Surrogate-model predictions

According to estimated r2SCAN, Zn-vacancy-assisted migration of Zn-site Mn in ZnSe (doubly negative) has a migration barrier of 1.32 eV.
According to surrogate HSE06, F_O-Ca_Si in sinoite (Si2N2O) (remark: shallow levels aren't counted) has a charge-state transition level (−1/−3) referenced to the VBM of 5.61 eV.
According to ML-estimated HSE06, Zn_Mo-O_S in molybdenite (MoS2) [P63/mmc, No. 194] has a binding energy of the complex (energy released on pairing) for neutral pair from neutral constituents of 0.38 eV.
At the ML-HSE06 level, Mo on Zr's site next to interstitial Be in monoclinic ZrO2 [P21/c] shows a binding energy of the complex (energy released on pairing) for neutral pair from neutral constituents of 0.49 eV.
According to estimated HSE06, N_C-Bi_C in cubic diamond (C) has a binding energy of the complex (energy released on pairing) for Bi_C^• + N_C^• ⇌ (Bi_C-N_C)^•• of 0.15 eV.
At the surrogate HSE06 level, Ag on Hf's site next to interstitial C in HfZrO4 [Pc] (an ordered alloy) (remark: shallow levels aren't counted) shows a charge-state transition level (−2/−3) referenced to the VBM of 3.76 eV.
At the ML-HSE06 level, Ni_i-F_i in Si shows a binding energy of the complex (energy released on pairing) for Fermi energy at the conduction band edge of 0.36 eV.
At the estimated HSE06 level, V_O-W_Be in wurtzite BeO [P63mc, No. 186] shows a binding energy of the complex (energy released on pairing) for W_Be^•• + V_O^• ⇌ (W_Be-V_O)^••• of 0.4 eV.